Estimates for ideal, clean interfaces

We ran surrogate r2SCAN+rVV10 on Al(100) with a Li(111) overlayer and found that its W$_{sep}$ is 1.76 J m⁻².
We ran surrogate r2SCAN+rVV10 on SrRuO$_3$(100) with a ThRh$_3$(110) overlayer and found that its W$_{sep}$ is 3.54 J m⁻².
We ran surrogate r2SCAN+rVV10 on CdTe(100) with a Zn(0001) overlayer (remark: this method failed a lab check: work of separation) and found that its W$_{sep}$ is 0.57 J m⁻².
When P4/nmm Ta2Se(001) on Pm-3n V3Sb(100) is calculated with surrogate r2SCAN+rVV10, the W$_{sep}$ is 1.72 J m⁻².
When Pt$_3$Si(110) with an IrSi(010) overlayer is calculated with surrogate r2SCAN+rVV10, the W$_{sep}$ is 3.57 J m⁻².
We ran surrogate r2SCAN+rVV10 on BaMg$_2$Bi$_2$(0001) with a Nb$_{21}$S$_8$(100) overlayer (remark: this method failed a lab check: work of separation) and found that its W$_{sep}$ is 1.55 J m⁻².
When FeNi$_3$(110) with a LaPd$_3$(110) overlayer is calculated with surrogate r2SCAN+rVV10, the W$_{sep}$ is 3.48 J m⁻².
When Pnnm PtGe2(110) on P42/nmc ZrO2(100) is calculated with surrogate r2SCAN+rVV10 (remark: this method failed a lab check: work of separation), the W$_{sep}$ is 0.84 J m⁻².
We ran surrogate r2SCAN+rVV10 on I-4 ZnIn2Se4(100) on Fd-3m ZnAl2O4(100) and found that its W$_{sep}$ is 1.32 J m⁻².
We ran surrogate r2SCAN+rVV10 on I41/amd WB(001) on Pm-3m HoMg(100) and found that its W$_{sep}$ is 3.42 J m⁻².
We ran surrogate r2SCAN+rVV10 on TiNiSn(100) with a TiAl$_3$(001) overlayer (remark: this method failed a lab check: work of separation) and found that its W$_{sep}$ is 3.24 J m⁻².
We ran surrogate r2SCAN+rVV10 on YIr$_2$(110) with a PrMg(110) overlayer and found that its W$_{sep}$ is 3.51 J m⁻².
We ran surrogate r2SCAN+rVV10 on InS(100) with a ZnGeAs$_2$(100) overlayer and found that its W$_{sep}$ is 0.32 J m⁻².
We ran surrogate r2SCAN+rVV10 on Fm-3m NdTe(100) on Fm-3m TbTe(100) and found that its W$_{sep}$ is 1.13 J m⁻².
We ran surrogate r2SCAN+rVV10 on Pa-3 SrN2O6(110) on Fd-3m La2Hf2O7(110) and found that its W$_{sep}$ is 0.69 J m⁻².
When P63/mcm Y5Si3(10-10) on P42/mnm MnO2(110) is calculated with surrogate r2SCAN+rVV10 (remark: this method failed a lab check: work of separation), the W$_{sep}$ is 3.82 J m⁻².
We ran surrogate r2SCAN+rVV10 on KCl(100) with a Rb$_2$TeCl$_6$(100) overlayer and found that its W$_{sep}$ is 0.17 J m⁻².
When NiSi$_2$(110) with a PdCu$_3$(100) overlayer is calculated with surrogate r2SCAN+rVV10, the W$_{sep}$ is 3.19 J m⁻².
We ran surrogate r2SCAN+rVV10 on Cd(0001) on top of Nb$_2$C(01−12) (remark: this method has passed no lab check, and failed one on pairs that react) and found that its W$_{sep}$ is 2.44 J m⁻².
When WS$_2$(0001) with an Al(100) overlayer is calculated with surrogate r2SCAN+rVV10 (remark: this method failed a lab check: work of separation), the W$_{sep}$ is 0.39 J m⁻².
When Ba$_4$As$_2$O(001) with a TiAlN$_2$(001) [rock salt (100)] overlayer is calculated with surrogate r2SCAN+rVV10 (remark: this method failed a lab check: work of separation), the W$_{sep}$ is 0.83 J m⁻².
When I4/mmm Hf3Te2(001) on Pnma IrGe(011) is calculated with surrogate r2SCAN+rVV10, the W$_{sep}$ is 0.64 J m⁻².
We ran surrogate r2SCAN+rVV10 on Pnma Pd3B(001) on Fm-3m Co2FeAl(110) and found that its W$_{sep}$ is 3.99 J m⁻².
When Cmcm TiSi2(010) on Pnma HfSi(210) is calculated with surrogate r2SCAN+rVV10, the W$_{sep}$ is 3.13 J m⁻².